Estimated by a model fitted to DFT

Calculations on Al on W's site next to Be on W's site in 2H-WS2 (P63/mmc) with estimated HSE (remark: shallow levels aren't counted) yield a transition level above valence band (-2/-3) of 1.19 eV.
With ML-HSE, we obtain for the Si_Be–Li_i center in bromellite (beryllium oxide) (remark: shallow levels aren't counted) a transition level above valence band (+3/+1) of 5.31 eV.
Calculations on the B_Mg–Cu_i center in MgO (magnesium oxide) with estimated HSE (remark: shallow levels aren't counted) yield a transition level above valence band (-1/-2) of 6.32 eV.
Calculations on the C_F–Cr_i center in CaF2 (calcium fluoride) (Fm-3m) with estimated HSE (remark: shallow levels aren't counted) yield a transition level above valence band (+3/+2) of 3.35 eV.
Calculations on the P_O–Cu_i center in α-alumina with ML-estimated HSE (remark: shallow levels aren't counted) yield a transition level above valence band (+1/0) of 3.58 eV.
Calculations on the Ca_Sc–W_Sc center in bixbyite scandium oxide with ML-HSE (remark: shallow levels aren't counted) yield a transition level above valence band (+2/+1) of 2.6 eV.
Calculations on the Ba_Hf–C_i center in ordered Hf0.5Zr0.5O2 (Pc) (ordered arrangement of the alloy atoms) with ML-HSE (remark: shallow levels aren't counted) yield a transition level above valence band (-2/-4) of 4.05 eV.
Calculations on the Re_Si–v_Si center in sinoite (disilicon dinitride oxide) with ML-predicted HSE (remark: shallow levels aren't counted) yield a transition level above valence band (+3/+2) of 0.15 eV.